Estimates from a network trained on simulations for real and hypothetical materials (not simulated directly):

Task: estimate the ML-r2SCAN+rVV10 result for Ag$_{2}$O (space group No. 18) (remark: without LO-TO splitting).
Answer: highest phonon wavenumber at q = 0 (without LO–TO splitting) 496 cm^-1

Q: What does ML-r2SCAN+U give for MnTi$_{3}$Zr$_{2}$SbO$_{13}$ (space group No. 5) (remark: without LO-TO splitting)?
A: The highest phonon wavenumber at q = 0 (without LO–TO splitting) is 771 cm^-1.

Task: estimate the ML-r2SCAN meta-GGA result for CdZn$_{3}$SeO$_{3}$ (space group No. 62) (remark: without LO-TO splitting).
Answer: highest phonon wavenumber at q = 0 (without LO–TO splitting) 545 cm^-1

Q: What does ML-r2SCANh give for Ra2Ta2O7 (space group Cmcm) (remark: without LO-TO splitting)?
A: The highest phonon wavenumber at q = 0 (without LO–TO splitting) is 878 cm^-1.

Q: What does ML-r2SCAN meta-GGA give for AuAgTeO$_{3}$ (space group No. 11) (remark: without LO-TO splitting)?
A: The highest phonon wavenumber at q = 0 (without LO–TO splitting) is 682 cm^-1.

Task: estimate the ML-r2SCAN meta-GGA result for GaTlSe$_{2}$ (space group No. 15) (remark: without LO-TO splitting).
Answer: highest phonon wavenumber at q = 0 (without LO–TO splitting) 267 cm^-1

Task: estimate the ML-r2SCAN meta-GGA result for MgBeSi$_{2}$As$_{4}$ (space group No. 82) (remark: without LO-TO splitting).
Answer: highest phonon wavenumber at q = 0 (without LO–TO splitting) 471 cm^-1

Q: What does ML-HSE06 hybrid DFT give for Ta$_{3}$KO$_{8}$ (space group No. 206) (remark: without LO-TO splitting)?
A: The highest phonon wavenumber at q = 0 (without LO–TO splitting) is 969 cm^-1.